ML-r2SCAN predicts that non-crystalline GaMg (atomic ratio Ga:Mg = 87:13) (remark: a learned potential made the glass; the modulus is about 15% above a fully relaxed glass's) has a Young's modulus of 60 GPa.
ML-r2SCAN+rVV10 gives In–Zr–O–N glass (29.4 at.% In, 10.9 at.% Zr, 47.8 at.% O and 12 at.% N) (remark: a learned potential made the glass) a Young's modulus of 112 GPa.
ML-r2SCAN gives amorphous Co66B21Sc13 (remark: a learned potential made the glass; the modulus is about 15% above a fully relaxed glass's) a Young's modulus of 155 GPa.
ML-r2SCAN+rVV10 gives Ti22.9Nb5.6La4.6O66.8 glass (remark: a learned potential made the glass) a Young's modulus of 108 GPa.
ML-r2SCAN+rVV10 gives Ti29.3Zr3Hf1O66.7 glass (remark: a learned potential made the glass) a Young's modulus of 127 GPa.
ML-r2SCAN+rVV10 predicts that Mg43.8K8.3O47.9 glass (remark: a learned potential made the glass) has a Young's modulus of 90 GPa.
ML-r2SCAN+rVV10 gives W14.7Ge8.3Al6.5O70.5 glass (remark: a learned potential made the glass) a Young's modulus of 43 GPa.
ML-r2SCAN+rVV10 predicts that Al24.9Mg18.8O56.2 glass (remark: a learned potential made the glass) has a Young's modulus of 136 GPa.
ML-r2SCAN+rVV10 predicts that Al35.7Li3.7B2.1O58.5 glass (remark: a learned potential made the glass) has a Young's modulus of 146 GPa.
ML-r2SCAN+rVV10 gives Zr17.1Bi13.3Pb7.6O61.9 glass (remark: a learned potential made the glass) a Young's modulus of 61 GPa.
ML-r2SCAN+rVV10 gives Al–Si–O–N glass (35.5 at.% Al, 7.8 at.% Si, 32.3 at.% O and 24.4 at.% N) (remark: a learned potential made the glass) a Young's modulus of 191 GPa.
ML-r2SCAN+rVV10 gives LuInAsSe glass (atomic ratio Lu:In:As:Se = 39:15:26:20) (remark: a learned potential made the glass) a Young's modulus of 60 GPa.
ML-r2SCAN+rVV10 gives Al25.6Si12O62.4 glass (remark: a learned potential made the glass) a Young's modulus of 119 GPa.
ML-r2SCAN+rVV10 predicts that amorphous W33Sn25Al24Ga18 oxide (remark: a learned potential made the glass) has a Young's modulus of 78 GPa.
ML-r2SCAN+rVV10 gives Hf21.7Ba10.3Ti4.8O63.2 glass (remark: a learned potential made the glass) a Young's modulus of 90 GPa.
ML-r2SCAN+rVV10 gives Ti21.7Nb8.6Si1.6O68.1 glass (remark: a learned potential made the glass) a Young's modulus of 103 GPa.
ML-r2SCAN+rVV10 predicts that amorphous Si60B25H15 at 2.425 g/cm³ (remark: a learned potential made the glass) has a Young's modulus of 133 GPa.
ML-r2SCAN gives non-crystalline FeNiNbB (atomic ratio Fe:Ni:Nb:B = 53:25:16:6) (remark: a learned potential made the glass; the modulus is about 15% above a fully relaxed glass's) a Young's modulus of 139 GPa.
ML-r2SCAN+rVV10 predicts that Sn22.1Ga7.8Al5.7O64.4 glass (remark: a learned potential made the glass) has a Young's modulus of 136 GPa.
ML-r2SCAN+rVV10 predicts that AlTeS glass (atomic ratio Al:Te:S = 21:46:33) (remark: a learned potential made the glass) has a Young's modulus of 24 GPa.
ML-r2SCAN+rVV10 predicts that amorphous Ti71Ga29 oxide (remark: a learned potential made the glass) has a Young's modulus of 120 GPa.
ML-r2SCAN+rVV10 predicts that Ba23.8Sn13.4Ca6.1O56.7 glass (remark: a learned potential made the glass) has a Young's modulus of 55 GPa.
ML-r2SCAN+rVV10 predicts that amorphous Zr94W6 at 3.036 g/cm³ (remark: a learned potential made the glass) has a Young's modulus of 110 GPa.
ML-r2SCAN+rVV10 gives amorphous C33Zn40H27 at 1.773 g/cm³ (remark: a learned potential made the glass) a Young's modulus of 71 GPa.
ML-r2SCAN gives non-crystalline CoGaMoB (atomic ratio Co:Ga:Mo:B = 72:9:5:14) (remark: a learned potential made the glass; the modulus is about 15% above a fully relaxed glass's) a Young's modulus of 160 GPa.
ML-r2SCAN+rVV10 gives Al33.9Hf5.1O61 glass (remark: a learned potential made the glass) a Young's modulus of 161 GPa.
ML-r2SCAN+rVV10 predicts that amorphous Sc8Se92 (remark: a learned potential made the glass) has a Young's modulus of 14 GPa.
ML-r2SCAN+rVV10 predicts that amorphous Pd42Zr27Ti17La14 oxide (remark: a learned potential made the glass) has a Young's modulus of 96 GPa.
ML-r2SCAN+rVV10 gives GeSbTeSe glass (atomic ratio Ge:Sb:Te:Se = 31:12:23:34) (remark: a learned potential made the glass) a Young's modulus of 23 GPa.
ML-r2SCAN+rVV10 predicts that In21.5Zn19.8B2.6O56 glass (remark: a learned potential made the glass) has a Young's modulus of 99 GPa.
ML-r2SCAN+rVV10 gives Al–La–O–N glass (35.5 at.% Al, 7.3 at.% La, 43.5 at.% O and 13.7 at.% N) (remark: a learned potential made the glass) a Young's modulus of 141 GPa.
ML-r2SCAN+rVV10 gives amorphous Sn62Al19Zn14Hf5 oxide (remark: a learned potential made the glass) a Young's modulus of 133 GPa.